# Estimates from a network trained on simulations for known or invented materials

We ran ML-r2SCAN on Ce2Ge2O7 in No. 12 (remark: without LO-TO splitting) and found that its highest Γ-point phonon frequency is 863 cm⁻¹.
When the O_i defect in Au3LaO6 in No. 2 is calculated with ML-DD-RSH-CAM (remark: further charges may be stable), the (0/-1) CTL above the VBM is 2.6 eV.
We ran an ML model of the study of a defect (r2SCAN, against HSE06's band edges, with one trapped carrier's self-interaction removed) on the Na_i defect in Ba2Zr2In2Ni2O11 in No. 187 (remark: further charges may be stable) and found that its ΔE_f of the defect at midgap under optimal growth conditions for its formation is 1.4 eV.
When rhombohedral Sr3P2O8(0001) on top of cubic YNiSb(110) is calculated with ML-r2SCAN+rVV10 with HSE06 band edges, the valence-band offset (film minus the substrate) is -4.5 eV.
We ran ML-r2SCAN on crystalline Ru3Ti on amorphous Al2O3 (remark: a learned potential made the glass) and found that its unrelaxed W_ad is 2.6 J m-2.
We ran ML-GW (G0W0 from r2SCAN) on Cu2SiSe3 in No. 9 and found that its estimated band gap is 1.0 eV.
When Na6TaTe4H3 in No. 146 is calculated with ML-r2SCAN, the estimated band gap is 2.3 eV.
We ran ML-r2SCAN+D3 on melt-quenched amorphous Ge33As26Te31Se10 (remark: a learned potential made the glass) and found that its formation energy is 0.1 eV per atom.
We ran ML-r2SCAN on the SiGe(110)–Pd2As interface and found that its interfacial energy γ is 0.0 J m-2.
We ran ML-r2SCAN+rVV10 on a (001)-oriented surface of SrAg3Bi2 in No. 12 and found that its work function φ is 3.4 eV.
We ran ML-r2SCAN on a-Fe57Co28Zr15 (remark: a learned potential made the glass) and found that its formation energy is 0.0 eV per atom.
We ran ML-HSE06 on the (10-1) surface of Mg5NiO6 in C2/m (from the bulk band edges) and found that its ionization potential (IP) is 5.8 eV.
We ran ML-r2SCAN on a pair of K_Na and Na_K antisite defects in K4Na2TeO6 in No. 14 (charge: 0) and found that its antisite pair formation energy (nearby sites) is 0.7 eV.
We ran ML-r2SCAN on a (100)-oriented surface of CoPd5Cu4 in No. 123 and found that its work function φ is 4.6 eV.
When the BAs(110)–LaRu2 interface is calculated with ML-r2SCAN, the interfacial energy γ is -0.9 J m-2.
When a (112)-oriented surface of YFe2InC in No. 63 is calculated with ML-r2SCAN, the work function φ is 3.9 eV.
When the (10-14) surface of EuBO3 in R-3c (from the bulk band edges) is calculated with ML-HSE06, the ionization potential (IP) is 7.5 eV.
We ran ML-r2SCAN+rVV10 with HSE06 band edges on a Pt(001)/MgSiN2(010) stack and found that its Schottky barrier Φ_n is 3.4 eV.
We ran ML-r2SCAN on a (001)-oriented surface of Ca8PtAu2 in No. 12 and found that its work function φ is 2.7 eV.
When Ba3W on amorphous ZrO2 is calculated with ML-r2SCAN (remark: a learned potential made the glass; this method failed a lab check), the effective work function (EWF) is 3.5 eV.
We ran ML-r2SCAN on Rb3Ca2Ir2 in No. 187 and found that its B_0 is 15 GPa.
When YTeF in No. 129 is calculated with ML-r2SCAN (remark: without LO-TO splitting), the highest Γ-point phonon frequency is 317 cm⁻¹.
We ran ML-HSE06 + SOC on CdSe0.875Te0.125/InAs on GaSb(110) (remark: this method failed a lab check) and found that its valence-band offset (first layer minus the second layer) is -0.6 eV.
When InGaO3 in Pna21 is calculated with ML-HSE06, the ε_∞ is 3.9.
We ran ML-r2SCAN+rVV10 with HSE06 band edges on a Rh(001)/ZnTiO3(0001) stack and found that its Schottky barrier Φ_n is 2.1 eV.
We ran ML-r2SCAN+rVV10 on an Os(0001)/PdSi(011) stack (remark: this method failed a lab check) and found that its interfacial cleavage energy is 3.7 J m-2.
When HfRh6Si4 in No. 187 is calculated with ML-r2SCAN, the estimated band gap is 0.0 eV.
We ran ML-r2SCAN on Ba3Ag2Pt4 in No. 12 and found that its enthalpy of formation is -0.6 eV per atom.
We ran ML-r2SCAN with HSE06's shift on amorphous Hf57Sr27Zr16 oxide (remark: a learned potential made the glass; this method failed a lab check) and found that its estimated optical gap E_opt from Tauc extrapolation is 5.4 eV.
When P63/mmc Mg(0001) on F-43m ZnTe(110) is calculated with ML-r2SCAN+rVV10 (remark: this method failed a lab check), the work of separation (WoS) is 0.6 J m-2.
When Ag16Cu8PtO4(AsO4)7 in No. 1 is calculated with ML-r2SCAN, the modulus of rigidity is 17 GPa.
We ran ML-r2SCAN with HSE06's shift on melt-quenched amorphous 94.2SiO2-4.2La2O3-1.6B2O3 (mol%) (remark: a learned potential made the glass; this method failed a lab check) and found that its estimated optical gap E_opt from Tauc extrapolation is 6.8 eV.